Task: estimate the ML-r²SCAN+rVV10 result for Sb (0001)/RuO2 (101) (remark: this method failed a lab check).
Answer: equilibrium wetting angle θeq 6 °

Task: estimate the ML-r²SCAN+rVV10 result for Cu3Au (111)/MoSi2 (110) (remark: this method failed a lab check).
Answer: equilibrium wetting angle θeq 35 °

Q: What does ML-r²SCAN+rVV10 give for Ag (001)/OsO2 (110) (remark: this method failed a lab check)?
A: The equilibrium wetting angle θeq is 81 °.

Q: What does ML-r²SCAN+rVV10 give for Os (0001)/Mo2N (101) (remark: this method failed a lab check)?
A: The equilibrium wetting angle θeq is 80 °.

Task: estimate the ML-r²SCAN+rVV10 result for Sr (111)/PbWO4 (101) (remark: this method failed a lab check).
Answer: equilibrium wetting angle θeq 11 °

Task: estimate the ML-r²SCAN+rVV10 result for V(110) on Nb-ended Nb2AlC(0001) (211 MAX structure) (remark: this method failed a lab check).
Answer: equilibrium wetting angle θeq 44 °

Task: estimate the ML-r²SCAN+rVV10 result for CuZn (110)/LaAlO3 (10−10) (remark: this method failed a lab check).
Answer: equilibrium wetting angle θeq 121 °

Task: estimate the ML-r²SCAN+rVV10 result for Sb (0001)/Sc2O3 (110) (remark: this method failed a lab check).
Answer: equilibrium wetting angle θeq 61 °

Task: estimate the ML-r²SCAN+rVV10 result for Pb (001)/Ti-ended Ti2SnC (0001) (remark: this method failed a lab check).
Answer: equilibrium wetting angle θeq 0 °

Q: What does ML-r²SCAN+rVV10 give for CuPd(110) on Nb2O5(100) (B-type pentoxide structure) (remark: this method failed a lab check)?
A: The equilibrium wetting angle θeq is 118 °.

Task: estimate the ML-r²SCAN+rVV10 result for Ru (0001)/ZnAl2O4 (001) (remark: this method failed a lab check).
Answer: equilibrium wetting angle θeq 130 °

Q: What does ML-r²SCAN+rVV10 give for Al (001)/Ta2Si (112) (remark: this method failed a lab check)?
A: The equilibrium wetting angle θeq is 0 °.

Task: estimate the ML-r²SCAN+rVV10 result for Tl (0001)/ZnF2 (100) (remark: this method failed a lab check).
Answer: equilibrium wetting angle θeq 103 °

Task: estimate the ML-r²SCAN+rVV10 result for AgMg (110)/Sn-ended SrSnO3 (010) (remark: this method failed a lab check).
Answer: equilibrium wetting angle θeq 32 °

Task: estimate the ML-r²SCAN+rVV10 result for Al (001)/NaF (001) (remark: this method failed a lab check).
Answer: equilibrium wetting angle θeq 140 °

Task: estimate the ML-r²SCAN+rVV10 result for Re(0001) on MoB(112) (α-MoB structure) (remark: this method failed a lab check).
Answer: equilibrium wetting angle θeq 55 °